Approximate values from a learned model for possibly hypothetical materials.

ML-r2SCAN on a learned potential's paths run on orthorhombic Pt5Ga3 intermetallic (Pmmm), Ga_i diffusion, path: the easiest finished: migration barrier = 0.66 eV
ML-r2SCAN on a learned potential's paths run on cubic CuGa2O4 (copper(II) gallate) (Fd-3m), oxygen vacancy migration, ion charge: -2, path: the easiest finished: migration barrier = 0.61 eV
ML-r²SCAN run on cubic calcium metatantalate, neutral tantalum vacancy, Ta-rich finished: formation energy = 15.93 eV
ML-r²SCAN run on trigonal Ba3AlCu2Pd5Au (P312) finished: formation energy per atom = -0.53 eV/atom
ML-r2SCAN+rVV10 with HSE06 band edges run on OsAl2(101) with a K2SiF6(111) overlayer finished: valence-band offset (film minus the substrate) = -7.08 eV
ML-r2SCAN with HSE06 band edges run on CoAl contact to Si(110) (remark: this method failed a lab check) finished: Schottky barrier Φn = 0.49 eV
ML-r2SCAN+rVV10 run on orthorhombic AgAsO2 (Pna21), (310) surface finished: ionization potential (IP) = 5.53 eV
ML-r2SCAN with HSE06 band edges run on tetragonal Cd2ZnGeS4 (I-42m), germanium antisite on the zinc site, in the growth that favours it most (remark: further charges may be stable) finished: defect formation energy with EF halfway between the VBM and CBM = 0.54 eV
ML-HSE06+SOC run on In0.25Ga0.75As0.6875Sb0.3125/InAlAs (In content 18.75%) heterostructure on a (001) GaSb substrate (remark: this method failed a lab check) finished: conduction-band offset (second layer minus the first layer) = 0.66 eV
ML-r2SCAN+rVV10 and HSE06 run on monoclinic Cs2MoOCl5 (C2/m) finished: static dielectric constant = 5.59
ML-r2SCAN+rVV10 run on Nb2AgSe4 homobilayer (remark: this method failed a lab check) finished: W_sep = 0.413 J/m²
ML-r2SCAN+U on a learned potential's paths run on hexagonal BeNiAl4O8 (beryllium nickel aluminum oxide) (P63mc), nickel vacancy migration, ion charge: 2, path: the easiest finished: migration barrier = 1.95 eV
ML-HSE run on tetragonal Te2MgS2F2 (I4/mmm) finished: estimated bandgap = 0.00 eV
ML-r2SCAN+rVV10 run on bilayer BiSbTe3 (remark: this method failed a lab check) finished: W_sep = 0.308 J/m²
ML-r²SCAN run on monoclinic Zr4InN (zirconium indium nitride) (P2/m) finished: estimated bandgap = 0.00 eV
ML-r²SCAN run on HoMo6Ge6 (Amm2) (remark: 4f levels left out) finished: estimated bandgap = 0.00 eV
ML-r²SCAN run on monoclinic La2Pt6Si (lanthanum platinum silicide) (C2/m) finished: B0 = 160 GPa
ML-r²SCAN run on orthorhombic Ta5Se3S2N5 (Cmmm), at 300 K finished: phonon thermal conductivity of the isotopically pure crystal = 13.4 W/(m·K)
ML-r2SCAN+rVV10 with HSE06 band edges run on MgS(100) covered by Mo2N(001) (remark: this method failed a lab check) finished: Schottky barrier Φn = 0.76 eV
ML-HSE run on orthorhombic Tl(O2)As (C2221) finished: estimated bandgap = 3.17 eV
ML-r2SCAN+rVV10 run on monoclinic Ca6Sb2PI3 (C2/m) finished: conduction-band effective mass = 0.48 m₀
ML-r²SCAN run on monoclinic ZnCo6Ni2O12 (zinc cobalt nickel oxide) (Pm) finished: B0 = 217 GPa
ML-r2SCAN+rVV10 run on amorphous Zr42Ta26P22Ni10 oxide (remark: a learned potential made the glass) finished: volumetric mass density = 5.37 g/cm³
ML-r²SCAN run on a-SiO2/a-HfO2 (oxide layer: 75% B + 25% Li) (remark: a learned potential made the glass; this method failed a lab check; the HfO2 is largely crystalline) finished: ΔVT = -0.582 V
ML-r²SCAN run on triclinic GdMg5AlIn2Sb2Rh (P-1) finished: formation energy per atom = -0.46 eV/atom
ML-r²SCAN run on Ti3Mo electrode on amorphous HfO2 (remark: a learned potential made the glass) finished: work of separation with slabs frozen at the interface geometry = 3.81 J/m²
ML-r²SCAN run on monoclinic SrMgP2O7 (strontium magnesium pyrophosphate) (P21/c), (100) surface finished: γ_surf = 0.74 J/m²
ML-r2SCAN+rVV10 run on rhombohedral HgMg4Se5 (mercury magnesium selenide) (R3m), neutral selenium vacancy, Se-rich finished: formation energy = 1.80 eV
ML-r2SCAN+rVV10 run on rhombohedral Sb (antimony) (R-3m), dilute-limit Co incorporation finished: solution energy relative to the elemental solute = 1.56 eV
ML-HSE06 with spin-orbit coupling where it matters, averaged at 300 K, over all directions run on B1 calcium polonide finished: avg. mh* at the HSE06 level = 0.40 m₀
ML-r2SCAN+rVV10 with HSE06 band edges run on SrO(100) covered by TaSe3(001) (remark: this method failed a lab check) finished: Schottky barrier Φn = 3.96 eV
ML-r²SCAN run on La5Al2SnSb6As8Au3 (Pmn21) finished: B0 = 67 GPa